Read every value below as a machine-learned estimate of what the stated method would give, not as a calculation or measurement. Some random noise has been added.

The surrogate r2SCAN work of separation (relaxed separated slabs minus the joined interface, per unit area, with the impurity on its preferred side) for TiN(001) in contact with polar orthorhombic hafnia-type HfO2(100) across an interface containing O impurities at 2.4e14 cm⁻² (remark: not checked against measurements) is 1.5 J/m2.
Surrogate HSE06 | a complex of the F_Si substitutional defect and the Mg_Si substitutional defect at nearest-neighbour separation in SiGe (F-43m) | complex binding energy (sum of the two neutral formation energies minus that of the neutral pair) | 1.14 eV
Within surrogate HSE06, the neutral complex binding energy for Br occupying one S site adjacent to Cl substituting for S in monolayer MoS2 comes to 0.76 eV.
The predicted binding energy (cost of moving the two defects far apart, all species neutral) for La at a site normally held by Ge and the Ta interstitial on neighbouring sites in SiGe, ordered as zinc blende (the real alloy is random), using surrogate HSE06, is about 2.3 eV.
Here the segregation energy (energy change on moving the dopant from inside the semiconductor to its most stable interface site) for the Na_i defect placed at the Cr3Ge-on-SiGe(001) interface (remark: an idealized interface) is given by surrogate r2SCAN as -1.9 eV.
Based on surrogate HSE06, the binding energy (neutral pair relative to its separate neutral parts, positive if bound) for vanadium substituting for Al immediately neighbouring Au at a site normally held by Al in AlAs is estimated at 2.13 eV.
For the sequential binding energy (energy with which the preformed neutral cluster holds one further neutral interstitial) for interstitial B attached to the dopant-decorated vacancy S4V in silicon, the surrogate HSE06 value is 1.7 eV.
Based on surrogate HSE06, the pair stabilization energy (energy saved by combining two neutral defects into a neutral complex) for the Hf_i defect as a nearest neighbour of C substituting for Si in silicon is estimated at 0.2 eV.
The surrogate HSE06 result for the defect-pair binding energy (all species neutral, positive for attraction) of the first-neighbour pair formed by one Be atom in place of a host W atom and P occupying one W site in monolayer WS2 is 2.0 eV.
For a system consisting of Sb occupying one Ge site sitting between the Mo3Si film and the Ge(001) surface (remark: an idealized interface), the surrogate r2SCAN segregation energy is -1.1 eV.
This section concerns PbO(001) (litharge structure) coated with Ru(0001), with F at 0.47 monolayer coverage at the boundary (remark: not checked against measurements), whose work of separation after relaxation in surrogate r2SCAN is 0.6 J/m2.
Density functional theory with surrogate HSE06 puts the defect-defect binding energy for the first-neighbour pair formed by one Ta atom in place of a host Ge atom and Pt at a site normally held by Ge in SiGe, ordered as zinc blende (the real alloy is random) (remark: all defects neutral) at 1.44 eV.
Next is Ir2Si on SiGe(110) with Se occupying one Si site at the interface (remark: an idealized interface), where surrogate r2SCAN puts the segregation energy per dopant atom at -2.0 eV.
